Within ML-r2SCAN+rVV10 with HSE06 band edges, tellurium-site selenium in ordered Mg0.5Cd0.5Te (space group R3m, No. 160) (under the most favorable growth conditions for the defect) (remark: further charges may be stable) is found to have a defect formation energy E^f for a mid-gap Fermi level of 0.15 eV.
Within an ML model of the study of a defect (r2SCAN+rVV10, against HSE06's band edges), hydrogen in an interstitial position in Y7FeBr12 (space group P-1, No. 2) (remark: further charges may be stable) is found to have a defect formation energy for a midgap Fermi level, minimized over the allowed atomic chemical potentials of 0.35 eV.
A lanthanum-on-calcium antisite defect in LaCa2NbN4 (space group Pmn21, No. 31) (under the most favorable growth conditions for the defect) was studied in ML-r2SCAN with HSE06 band edges (remark: further charges may be stable), where its defect formation energy E^f for a mid-gap Fermi level equals -0.35 eV.
Oxygen-site nitrogen in Ba2CaMoO6 (space group I4/m, No. 87) (under the most favorable growth conditions for the defect) was studied in ML-r2SCAN with HSE06 band edges (remark: further charges may be stable), where its defect formation energy E^f for a mid-gap Fermi level equals 1.90 eV.
Zinc-site iron in Zn2BeO3 (space group Imm2, No. 44) (under the most favorable growth conditions for the defect) was studied in ML-r2SCAN with HSE06 band edges (remark: further charges may be stable), where its defect formation energy E^f for a mid-gap Fermi level equals -0.15 eV.
Within an ML model of the study of a defect (r2SCAN, against HSE06's band edges), carbon in an interstitial position in AgGeSiP3 (space group Cm, No. 8) (remark: further charges may be stable) is found to have a defect formation energy for a midgap Fermi level, minimized over the allowed atomic chemical potentials of 3.37 eV.
The sulfur vacancy in Zn2PoS (space group P3m1, No. 156) (under the most favorable growth conditions for the defect) was studied in ML-r2SCAN+rVV10 with HSE06 band edges (remark: further charges may be stable), where its defect formation energy E^f for a mid-gap Fermi level equals 1.61 eV.
Within ML-r2SCAN with HSE06 band edges, hydrogen in an interstitial position in Sr4RhTaO8 (space group Cmmm, No. 65) (under the most favorable growth conditions for the defect) (remark: further charges may be stable) is found to have a defect formation energy E^f for a mid-gap Fermi level of 1.38 eV.
Sulfur-site nitrogen in ordered Mg0.25Zn0.75S (space group I-42m, No. 121) (under the most favorable growth conditions for the defect) was studied in ML-r2SCAN with HSE06 band edges (remark: further charges may be stable), where its defect formation energy E^f for a mid-gap Fermi level equals 1.67 eV.
Zinc-site lithium in ordered Cd0.75Zn0.25Se (space group P-43m, No. 215) (under the most favorable growth conditions for the defect) was studied in ML-r2SCAN+rVV10 with HSE06 band edges (remark: further charges may be stable), where its defect formation energy E^f for a mid-gap Fermi level equals 0.23 eV.
Within ML-r2SCAN with HSE06 band edges, phosphorus-site germanium in CuIn2PS2 (space group I-4m2, No. 119) (under the most favorable growth conditions for the defect) (remark: further charges may be stable) is found to have a defect formation energy E^f for a mid-gap Fermi level of 0.85 eV.
Within ML-r2SCAN+rVV10 with HSE06 band edges, selenium-site oxygen in ordered Hg0.25Zn0.75Se (space group Pmn21, No. 31) (under the most favorable growth conditions for the defect) (remark: further charges may be stable) is found to have a defect formation energy E^f for a mid-gap Fermi level of 0.99 eV.